Predictions of a model fitted to DFT for materials that may not exist.

| crystal | symmetry | method | remark | predicted ∂E$_g$/∂(ln V) [eV] |
|---|---|---|---|---|
| RbHoSe$_2$ | #166 | ML-r2SCAN+rVV10 | 4f levels left out | 2.39 |
| InS$_2$ | #62 | ML-r2SCAN+rVV10 | - | 0.04 |
| BaB2Sn2S6 | P-1 | ML-r2SCAN+rVV10 | - | 3.72 |
| K2Tc4As3H12O18 | C2 | ML-r2SCAN | - | 0.41 |
| NdTi2Bi2IO8 | P212121 | ML-r2SCAN+rVV10 | 4f levels left out | -0.28 |
| CaCrTi(PO$_4$)$_3$ | #6 | ML-r2SCAN+U | - | 0.40 |
| C$_{14}$H$_{24}$AuRbN$_2$O$_6$S$_2$ | #2 | ML-r2SCAN+rVV10 | - | 0.27 |
| MnGa$_2$F$_6$ | #74 | ML-r2SCAN+U | - | 1.13 |
| Cd8H8O2S | P-1 | ML-r2SCAN+rVV10 | - | 0.77 |
| Ba$_2$MgC$_6$O$_6$N$_6$ | #148 | ML-r2SCAN | - | 0.39 |
| AgCu2VSe4 | I-42m | ML-r2SCAN | - | -0.27 |
| CrH$_2$P$_3$O$_{10}$ | #14 | ML-r2SCAN+U | - | -1.60 |